{"formula": "glassy Ga0.27Se0.52S0.21", "xc": "ML-r2SCAN+rVV10", "remark": "a learned potential made the glass", "Young's modulus (Y) [GPa]": 23.3}
{"formula": "glassy Ge0.85In0.15O1.93", "xc": "ML-r2SCAN+rVV10", "remark": "a learned potential made the glass", "Young's modulus (Y) [GPa]": 52.5}
{"formula": "glassy zirconium niobium oxynitride (Nb/(Zr+Nb) = 0.49, N/(N+O) = 0.4)", "xc": "ML-r2SCAN+rVV10", "remark": "a learned potential made the glass", "Young's modulus (Y) [GPa]": 141}
{"formula": "glassy silicon boron strontium oxynitride (B/(Si+B+Sr) = 0.22, Sr/(Si+B+Sr) = 0.2, N/(N+O) = 0.27)", "xc": "ML-r2SCAN+rVV10", "remark": "a learned potential made the glass", "Young's modulus (Y) [GPa]": 76}
{"formula": "glassy Ga0.56In0.44Ox", "xc": "ML-r2SCAN+rVV10", "remark": "a learned potential made the glass", "Young's modulus (Y) [GPa]": 113}
{"formula": "glassy B0.53Ge0.41Li0.06O1.645", "xc": "ML-r2SCAN+rVV10", "remark": "a learned potential made the glass", "Young's modulus (Y) [GPa]": 37.0}
{"formula": "amorphous Si32Al30Hf20Ta18 oxide", "xc": "ML-r2SCAN+rVV10", "remark": "a learned potential made the glass", "Young's modulus (Y) [GPa]": 96}
{"formula": "amorphous W51Si49", "xc": "ML-r2SCAN", "remark": "a learned potential made the glass; the modulus is about 15% above a fully relaxed glass's", "Young's modulus (Y) [GPa]": 214}
{"formula": "glassy Ti0.41Nb0.4Si0.19O2.2", "xc": "ML-r2SCAN+rVV10", "remark": "a learned potential made the glass", "Young's modulus (Y) [GPa]": 82}
{"formula": "glassy Hf0.34Al0.32Ti0.23Sc0.11O1.785", "xc": "ML-r2SCAN+rVV10", "remark": "a learned potential made the glass", "Young's modulus (Y) [GPa]": 144}
{"formula": "glassy Al0.61B0.24Mg0.11Si0.04O1.465", "xc": "ML-r2SCAN+rVV10", "remark": "a learned potential made the glass", "Young's modulus (Y) [GPa]": 119}
{"formula": "glassy Sb0.55Se0.45", "xc": "ML-r2SCAN+rVV10", "remark": "a learned potential made the glass", "Young's modulus (Y) [GPa]": 23.2}
{"formula": "glassy Sn0.6In0.35Sr0.05O1.775", "xc": "ML-r2SCAN+rVV10", "remark": "a learned potential made the glass", "Young's modulus (Y) [GPa]": 116}
{"formula": "amorphous Al33Zn28Si23P16 oxide", "xc": "ML-r2SCAN+rVV10", "remark": "a learned potential made the glass", "Young's modulus (Y) [GPa]": 82}
{"formula": "glassy Al0.6Hf0.25Sn0.15O1.7", "xc": "ML-r2SCAN+rVV10", "remark": "a learned potential made the glass", "Young's modulus (Y) [GPa]": 154}
{"formula": "glassy aluminum titanium oxynitride (Ti/(Al+Ti) = 0.21, N/(N+O) = 0.5)", "xc": "ML-r2SCAN+rVV10", "remark": "a learned potential made the glass", "Young's modulus (Y) [GPa]": 184}
{"formula": "melt-quenched amorphous Co0.73Hf0.07B0.2", "xc": "ML-r2SCAN", "remark": "a learned potential made the glass; the modulus is about 15% above a fully relaxed glass's", "Young's modulus (Y) [GPa]": 177}
{"formula": "glassy niobium boron silicon oxynitride (B/(Nb+B+Si) = 0.25, Si/(Nb+B+Si) = 0.15, N/(N+O) = 0.37)", "xc": "ML-r2SCAN+rVV10", "remark": "a learned potential made the glass", "Young's modulus (Y) [GPa]": 107}
{"formula": "amorphous Fe29B40N31", "xc": "ML-r2SCAN", "remark": "a learned potential made the glass; the modulus is about 15% above a fully relaxed glass's", "Young's modulus (Y) [GPa]": 181}
{"formula": "glassy C-H-Si-N (10 at.% H, 5 at.% Si and 3 at.% N, balance C, mass density 2.751 g cm⁻³)", "xc": "ML-r2SCAN+rVV10", "remark": "a learned potential made the glass", "Young's modulus (Y) [GPa]": 433}
{"formula": "glassy Ti0.84Ge0.11Nb0.05O2.02", "xc": "ML-r2SCAN+rVV10", "remark": "a learned potential made the glass", "Young's modulus (Y) [GPa]": 112}
{"formula": "amorphous Al65Hf21Bi7Ti7 oxide", "xc": "ML-r2SCAN+rVV10", "remark": "a learned potential made the glass", "Young's modulus (Y) [GPa]": 143}
{"formula": "melt-quenched amorphous Ta0.81Ni0.14C0.05", "xc": "ML-r2SCAN", "remark": "a learned potential made the glass; the modulus is about 15% above a fully relaxed glass's", "Young's modulus (Y) [GPa]": 149}
{"formula": "glassy Al0.59O0.41 (mass density 1.895 g cm⁻³)", "xc": "ML-r2SCAN+rVV10", "remark": "a learned potential made the glass", "Young's modulus (Y) [GPa]": 129}